These notes report only estimates from a machine-learned model of what the named methods would give, not calculations or measurements. Some random noise has been added.

We report the estimated r2SCAN relaxed interfacial work of separation for the interface between Pd(001) and HfO2(-111) (baddeleyite structure) containing a sheet density of 2.3e14 F atoms per cm² (remark: not checked against measurements) as 1.2 J/m².
The predicted separation energy per unit area (after relaxation, impurity kept on the side that minimizes the energy) for the Ce(001)/TaSi2(10-11) (C40 structure) stack with Zr at an areal density of 5.4 nm^-2 between the layers (remark: this method has passed no lab check, and failed one on pairs that react), using estimated r2SCAN+rVV10, is 2.2 J/m².
Applied to Cr(110) on SrF2(111) (fluorite structure) with 1.4e15 B atoms per square centimetre between them (remark: not checked against measurements), estimated r2SCAN gives the work of separation after relaxation as about 0.4 J/m².
As for the interface between Ca(111) and FeB-type TiSi(210) containing 0.73 ML of N (remark: not checked against measurements), the interfacial work of separation (both surfaces relaxed, impurity retained by the one that binds it more strongly) with estimated r2SCAN comes out at about 1.2 J/m2.
Based on estimated r2SCAN+rVV10, the relaxed separation work (lower of the values for leaving the impurity on the film or on the substrate) for a film of Rh(111) on PdCoO2(01-12) (delafossite structure) with 4.4 atoms/nm² of O at the interface (remark: this method has passed no lab check, and failed one on pairs that react) is estimated at 1.3 J/m2.
Checked the estimated r2SCAN+rVV10 separation energy per unit area (after relaxation, impurity kept on the side that minimizes the energy) for the Fe(110)/RuSi(110) (caesium chloride structure) junction incorporating Cl at an areal density of 11.1 nm^-2 (remark: this method has passed no lab check, and failed one on pairs that react) and got 0.7 J/m².
